According to ML-r2SCAN, La₃V₂ in P4/mbm, #127 has a mean sound speed of 1.78 km/s.
According to ML-r2SCAN, PdZr₂Ag in P4mm, #99 has a mean sound speed of 2.72 km/s.
At the ML-r2SCAN+U level, Ba₄Zr₂PtO₁₀ in Cmce, #64 shows a mean sound speed of 3.08 km/s.
According to ML-r2SCAN, BaMn₂N₃ in Cmcm, #63 has a mean sound speed of 2.25 km/s.
According to ML-r2SCAN, FeSi4P4 in P21 has a mean sound speed of 6.01 km/s.
According to ML-r2SCAN, YLu₄V₃Ru₄Pt₆ in Cmmm, #65 has a mean sound speed of 2.54 km/s.
According to ML-r2SCAN, Ca₄Cu₂Ga₃ in C2/m, #12 has a mean sound speed of 2.70 km/s.
At the ML-r2SCAN level, HfNbCu2Si4 in P4mm shows a mean sound speed of 4.28 km/s.
At the ML-r2SCAN level, BaMgCuZn in R3m, #160 shows a mean sound speed of 1.96 km/s.
At the ML-r2SCAN level, La3Tb2Ni10Ge10 in Pmma shows a mean sound speed of 2.98 km/s.
At the ML-r2SCAN level, Sr₂NiRhGa₆ in R-3m, #166 shows a mean sound speed of 2.82 km/s.
At the ML-r2SCAN level, CdBi14Se22 in C2/c shows a mean sound speed of 1.70 km/s.
At the ML-r2SCAN level, PtAl₄Au₄ in I4/mmm, #139 shows a mean sound speed of 1.88 km/s.
At the ML-r2SCAN+rVV10 level, Mn2CoSe3 in P21/m shows a mean sound speed of 1.97 km/s.
According to ML-r2SCAN, GdCoMn in Pnma, #62 has a mean sound speed of 2.23 km/s.
According to ML-r2SCAN, Pt₇CrN₁₆ in R-3, #148 has a mean sound speed of 4.29 km/s.